Si12WAl3 [Pmmm]
functional: ML-r2SCAN
mass per unit volume: 3.42 g/cm^3

Ba5Sr2Pd2 [P-3m1]
functional: ML-r2SCAN
mass per unit volume: 3.86 g/cm^3